Rough figures, taken from calculations and perturbed at random

Formula & Symmetry & Case & Theory & Remark & Result \\
\hline
wurtzite GaN & - & In_Ga substitution paired with a Be_i interstitial & approximate HSE06 & - & neutral binding energy 0.27 eV \\
beta-Ga2O3 & C2/m & one Hf atom in place of a host Ga atom in the first coordination shell of the Al-on-Ga substitution & approximate HSE06 & - & E_B (neutral) 0 eV \\
m-HfO2 & - & In substituting for Hf paired with a Cu interstitial & approximate HSE06 & - & fixed-charge binding energy (q = 0) 0.71 eV \\
corundum (Al2O3) & - & substitutional N on the O site adjacent to a single F atom replacing O & approximate HSE06 & - & binding energy (positive if they attract) (between neutral defects) 5.66 eV \\
diamond (C) & - & vacant C site and H at an interstitial site on neighbouring sites & approximate HSE06 & v_C–H_i(-3) may not be converged & energy gain upon v_C(-2) + H_i(-1) → v_C–H_i(-3) 4.9 eV \\
crystalline InGaZnO4, with Ga and Zn ordered in rows & - & nearest-neighbor pair of Zn in place of one Ga atom and a N_O substitution & approximate HSE06 & - & binding energy (positive if they attract) (Fermi level at the conduction band's bottom) -0.84 eV \\
silicon & - & complex of substitutional In on the Si sublattice and a C interstitial & approximate HSE06 & - & neutral complex dissociation energy 1.67 eV \\
zinc-blende GaSb & F-43m & Te_Sb-Te_Sb complex & approximate HSE06 & - & neutral-state association energy -0.06 eV \\
zinc-blende GaAs & - & nearest-neighbor pair of interstitial Li and C at an As site & approximate HSE06 & - & pair binding energy for a Fermi level at the valence band's top 0.06 eV \\
beta-Si3N4 & P63/m & Al occupying one Si site and the B-on-Si substitution on neighbouring sites & approximate HSE06 & the host may rearrange around Al_Si–B_Si(+1) & binding energy (positive if they attract) (Al_Si(0) + B_Si(0) + h⁺ → Al_Si–B_Si(+1)) 1.04 eV \\